Surrogate-model predictions

Calculations on Pd (001) in contact with LiCl (110) with ML-r2SCAN+rVV10 (remark: this method failed a lab check: a work of adhesion's change between two substrates) yield an interfacial work of separation of 0.8 J/m2.

With ML-r2SCAN+rVV10, we obtain for Nb (110) grown on Pt6Si5 (001) an interfacial work of separation of 4.3 J/m2.

With ML-r2SCAN+rVV10, we obtain for Pnma IrGe(001) on Cm InGa3N4(010) [wurtzite (11-20)] (remark: this method failed a lab check: work of separation) an interfacial work of separation of 2.4 J/m2.

With ML-r2SCAN+rVV10, we obtain for Cu (001) in contact with NbN (110) (remark: this method has passed no lab check, and failed one on pairs that react) an interfacial work of separation of 3 J/m2.

Calculations on TaN (10-10) (P-62m) grown on Ni3Se2 (01-12) with ML-r2SCAN+rVV10 yield an interfacial work of separation of 2.4 J/m2.

With ML-r2SCAN+rVV10, we obtain for Fm-3m DyH2(110) on R-3m HgIn(10-14) an interfacial work of separation of 1.4 J/m2.

With ML-r2SCAN+rVV10, we obtain for MoP (0001) grown on V3Sb (111) an interfacial work of separation of 4.9 J/m2.

With ML-r2SCAN+rVV10, we obtain for P6/mmm YSi2(10-11) on P63/mmc Ti3AlC2(0001) an interfacial work of separation of 3.5 J/m2.

With ML-r2SCAN+rVV10, we obtain for Mo2C (010) grown on Sr3P2O8 (01-12) (remark: this method failed a lab check: work of separation) an interfacial work of separation of 1.5 J/m2.

With ML-r2SCAN+rVV10, we obtain for KNbO3 (100) grown on ZnAl2Se4 (001) an interfacial work of separation of 0.7 J/m2.

With ML-r2SCAN+rVV10, we obtain for P4/mmm MnIr(110) on P-3m1 CaCd2As2(0001) (remark: this method failed a lab check: work of separation) an interfacial work of separation of 2.1 J/m2.

Calculations on CrSb (10-10) grown on RuSb2 (010) with ML-r2SCAN+rVV10 (remark: this method failed a lab check: work of separation) yield an interfacial work of separation of 1.4 J/m2.